A (100)-oriented surface of MgHfPd<sub>4</sub>Zn<sub>2</sub> intermetallic (P4/mmm) was studied in ML-r²SCAN, where its WF equals 4.3 eV.
Within ML-r²SCAN, a (112)-oriented surface of ZrRhIr<sub>2</sub> intermetallic (P4/mmm) is found to have a WF of 4.5 eV.
A (331)-oriented surface of ZrCo<sub>4</sub>Ga intermetallic (F-43m) was studied in ML-r²SCAN, where its WF equals 4.2 eV.
A (211)-oriented surface of Nd<sub>3</sub>MnN (neodymium manganese nitride) (Pm-3m) was studied in ML-r²SCAN, where its WF equals 2.7 eV.